Estimates from a network trained on simulations for real and hypothetical materials (not simulated directly):

crystal, space group, system, functional, remark, result
"amorphous aluminum titanium hafnium niobium oxide (Ti/(Al+Ti+Hf+Nb) = 0.36, Hf/(Al+Ti+Hf+Nb) = 0.13, Nb/(Al+Ti+Hf+Nb) = 0.12)", -, -, ML-r2SCAN+rVV10, a learned potential made the glass, Young modulus 134 GPa
C2 Mo3 Na2 O13, P21/c, (11-2) facet, ML-r²SCAN, -, surface energy 0.38 J/m^2
LaAl0.5Y0.5O3/SrZr0.25Sn0.75O3 on CaZr0.75Hf0.25O3(001), -, -, an ML model of a dielectric-dependent hybrid with spin–orbit coupling, this method failed a lab check, conduction band lineup (SrZr0.25Sn0.75O3 measured from LaAl0.5Y0.5O3) -1.85 eV
Ga3 Hf2 La2, C2/m, "Ga_i migration, path: the easiest", ML-r2SCAN on a learned potential's paths, -, migration energy barrier 0.53 eV
Ru1 Sc1, Pm-3m, (100) facet, ML-r²SCAN, -, WF 3.53 eV
In1 N2 Ti4, Cmcm, (100) facet, ML-r²SCAN, -, WF 3.45 eV
B1 Ga1 Ta2, P63/mmc, -, ML-r²SCAN, -, ρ(300 K) 21.8 uOhm cm
"amorphous Ga-S-As-Ge (23 at.% S, 15 at.% As and 6 at.% Ge, balance Ga)", -, -, an ML model of a learned potential, -, density 4.37 g cm⁻³
Co5 Eu1 P3, Cmcm, -, ML-r²SCAN, -, heat of formation -0.68 eV per atom
"amorphous Te-Zr-As-Nb (27 at.% Zr, 6 at.% As and 4 at.% Nb, balance Te)", -, -, ML-r2SCAN+rVV10, a learned potential made the glass, E_form -0.52 eV per atom
Bi1 N1 O4, P21/c, 300 K, ML-r²SCAN, -, isotopically pure lattice thermal conductivity 1.03 W/m-K
amorphous Si48Ta36Al16 oxide, -, -, ML-r²SCAN, a learned potential made the glass, E_form -2.94 eV per atom
Bi1 Rb3 S4, Pnma, -, ML-r2SCAN+rVV10, -, predicted bandgap energy 1.82 eV
Ca2In on InGaP2(001), -, -, ML-r²SCAN, -, specific interface energy γ_i -1.09 J/m^2
amorphous zirconium zinc oxide (Zr0.78Zn0.22O1.78), -, -, ML-r2SCAN+rVV10, a learned potential made the glass, Young modulus 132 GPa
Al4 As2 Y3, Pmm2, -, ML-r²SCAN, -, ħω_p 3.42 eV
C12H20N6O2, P-1, "neutral H vacancy (V_H), H-rich", ML-r²SCAN, -, defect formation enthalpy ΔH_f 1.79 eV
Li3 N5 Na2 O15, R-3c, "(10-14) facet, from the bulk band edges", ML-HSE, -, IP 8.09 eV
Cmcm ScSi(010) on R-3 CrGeTe3(0001), -, -, ML-r2SCAN+rVV10, this method failed a lab check, interface separation energy 1.11 J/m^2
Na3 Pu2 Sc1 Te6, C2/m, -, ML-r2SCAN+rVV10, -, electron effective mass m* 16.4 m₀
Rh(111) in contact with corundum-type Ga2O3(01−12), -, -, ML-r2SCAN+rVV10, this method failed a lab check, work of interfacial separation per unit area 1.87 J/m^2
diarsenic triselenide, P21/c, I substituting for Se (I_Se), "an ML model of the study of a defect (r2SCAN+rVV10, against HSE06's band edges)", further charges may be stable, E_f(defect) at E_F = (E_V + E_C)/2 for the most favorable chemical potentials 1.55 eV
Hg2 O5 Re1, P21/c, (11-2) facet, ML-r²SCAN, -, IP 7.47 eV
Al4 N1 P3, R-3m, -, ML-r²SCAN, -, ρ(300 K) 57 uOhm cm